Surrogate-model predictions

When AuSn(10-10)/GaAs(100) is calculated with ML-r²SCAN+rVV10 (remark: this method failed a lab check: work of separation), the work of separation W_sep is 1.34 J/m².
When TiTe2(0001)/TiW(100) [bcc (100)] is calculated with ML-r²SCAN+rVV10, the work of separation W_sep is 2 J/m².